These calculated values have been blurred a little, so none is exact.

With the approximate HSE06 functional, the binding energy Eb (positive means attraction) for neutral defects for a V_{Si}-P_{Si} pair in β-silicon carbide (remark: P_Si–v_Si can rearrange into a lower defect; v_Si can rearrange into a lower defect) works out to 1.6 eV.
The binding energy Eb (positive means attraction) for neutral defects obtained with approximate HSE06 for a Se_{Si}-Ge_{Si} pair in silicon is -0.42 eV.
Within the approximate HSE06 approximation, the binding energy Eb (positive means attraction) for neutral defects for a Sn_{In}-Mg_{Zn} pair in IGZO (P2/m, No. 10, chemically ordered alloy) takes the value 0.5 eV.
Approximate HSE06 puts the binding energy Eb (positive means attraction) for neutral defects for an Oᵢ-P_{Si} pair in silicon at 0.3 eV.
